Estimates, from a fitted model

Columns: ML-estimated Debye temperature θ_D [K]; ML-estimated room-temperature thermal conductivity [W/(m K)]; ML-estimated average atomic volume [Å³ per atom]; ML-estimated incompressibility [GPa]; ML-estimated shear modulus [GPa]
LuPd2Ga: 220 22.5 17.14 124 35.0
Ba2Zn2Co(SeO)2: 237 1.70 19.68 64 33.2
CoNbY: 264 5.01 18.90 103 33.5
ScNb2Ga4: 406 23.2 16.90 123 79
Ti3Te (Pm-3m, No. 221): 282 4.85 17.89 110 46.8
VAs2F12: 216 1.13 14.19 13.2 9.1
Hf5N2C3: 544 52 12.10 269 198
LaRuAl4Si2: 425 16.6 18.15 105 59